{"formula": "ScCo", "sg": "Pm-3m", "case": "(110) surface", "xc": "ML-r2SCAN+rVV10", "vacuum work function [eV]": 4.1}